Surrogate-model predictions

At the surrogate DFT-HSE06 level, Va<sub>Zr</sub>-mediated Mg<sub>Zr</sub> diffusion in tetragonal zirconia (net charge -6) shows a migration barrier of 2.64 eV.
According to estimated DFT-HSE06, I replacing N complexed with H at an interstitial site (I<sub>N</sub>–H<sub>i</sub>) in beta-silicon nitride has an association energy (I<sub>N</sub><sup>••</sup> + H<sub>i</sub>′ → (I<sub>N</sub>–H<sub>i</sub>)<sup>•</sup>, isolated defects minus complex) of 2.47 eV.